Estimated by a model fitted to DFT

## MoSi2-type OsAl2 (101) grown on trigonal lithium hexafluorozirconate (10-10)
ML-r2SCAN+rVV10 results
work of separation W_sep: 0.58 J m⁻²

## cubic AuZn (100) grown on pyrochlore bismuth iridate (100)
ML-r2SCAN+rVV10 results
work of separation W_sep: 2.27 J m⁻²

## Pm-3m HoRh(111) on P4mm BaTiO3(100)
ML-r2SCAN+rVV10 results
remark: this method failed a lab check: work of separation
work of separation W_sep: 2.58 J m⁻²

## CsCl-type YAg (100) grown on chalcopyrite-type zinc tin antimonide (100)
ML-r2SCAN+rVV10 results
remark: this method failed a lab check: work of separation
work of separation W_sep: 2.11 J m⁻²

## P-Ti3AlC (110) grown on spinel zinc rhodium oxide (100)
ML-r2SCAN+rVV10 results
remark: this method failed a lab check: work of separation
work of separation W_sep: 6.38 J m⁻²

## hexagonal dihafnium sulfide (10-10) grown on cubic praseodymium hexaboride (111)
ML-r2SCAN+rVV10 results
work of separation W_sep: 1.59 J m⁻²

## cubic rhodium silicide (111) grown on cubic praseodymium hexaboride (111)
ML-r2SCAN+rVV10 results
work of separation W_sep: 2.61 J m⁻²

## rhombohedral diyttrium carbide (0001) grown on rhombohedral RbErS2 (10-14)
ML-r2SCAN+rVV10 results
remark: this method failed a lab check: work of separation
work of separation W_sep: 1.16 J m⁻²

## Pnma Ni2Ge(101) on Im-3m Mo(111)
ML-r2SCAN+rVV10 results
work of separation W_sep: 4.1 J m⁻²

## P-1 HfZrO4(101) [baddeleyite (-101)] on R-3m CdCN2(01-12)
ML-r2SCAN+rVV10 results
work of separation W_sep: 1.47 J m⁻²

## R-3m MoB2(01-12) on Pnma Bi2S3(100)
ML-r2SCAN+rVV10 results
remark: this method failed a lab check: work of separation
work of separation W_sep: 1.24 J m⁻²

## Pm-3m PrHg(100) on Fddd BaAu2P4(001)
ML-r2SCAN+rVV10 results
remark: this method failed a lab check: work of separation
work of separation W_sep: 2.45 J m⁻²